# Learned estimates of DFT results for materials that may not exist

trigonal Be3Al6Au4 [P3m1] was studied in ML-DFT (r2SCAN), where its E_form (SOC) equals -0.3 eV/atom. Within ML-r2SCAN+rVV10, SrLaCuSe2S [Cmcm] is found to have an E_form (SOC) of -1.9 eV/atom. Within ML-DFT (r2SCAN), cubic AgSbGe [P2_13] is found to have an E_form (SOC) of 0.1 eV/atom. tetragonal Y2AgAu4Zn3 [P-4m2] was studied in ML-DFT (r2SCAN), where its E_form (SOC) equals -0.5 eV/atom.